Surrogate-model predictions

cubic BAs (F-43m), nearest-neighbour configuration of Mg substituting for B and a single Cl atom replacing As | ML-estimated HSE06 | complex binding energy, Cl_As(+1) + Mg_B(-1) → Cl_As–Mg_B(0) 1.55 eV
cubic Y2O3, complex of C in place of one O atom and substitutional Si on the Y sublattice | estimated HSE06 | binding energy at E_F = mid-gap 2.64 eV
anatase TiO2, Nb_Ti-Li_i complex | ML-HSE06 | neutral binding energy -0.12 eV
InGaZnO4 (P2/m), Re_int^+2, ordered crystalline | ML-estimated HSE06 | energy barrier for diffusion (excluding formation) 1.15 eV
cubic Sc2O3 (Ia-3), nearest-neighbour configuration of a single Cd atom replacing Sc and one Nb atom in place of a host Sc atom | ML-predicted HSE06 | energy gain upon Cd_Sc(-1) + Nb_Sc(-1) → Cd_Sc–Nb_Sc(-2) -0.06 eV
Ga2O3, Si in interstitial configuration carrying total charge +2, β-phase | estimated r2SCAN | migration barrier 1.09 eV
In2O3 (Ia-3), B migration by the interstitial mechanism, bixbyite, charge +1 | ML-predicted HSE06 | rate-limiting migration barrier 1.82 eV
wurtzite GaN, extra Li atom between lattice sites paired with Sn occupying one Ga site at nearest-neighbour distance | ML-HSE06 | binding energy in the neutral charge state -0.13 eV